Surrogate-model predictions

compound; symmetry; case; functional; result
alpha-Al2O3; R-3c; Ta on Al's site next to interstitial H; ML-estimated HSE06; Eb for Ta(Al)^0 + H(i)^1- → (Ta(Al)–H(i))^1- (> 0 is attractive) 1.45 eV
c-BAs; -; Be substituting for B next to Zn substituting for B; ML-predicted HSE06; Eb for Fermi level at the conduction band minimum (> 0 is attractive) -0.47 eV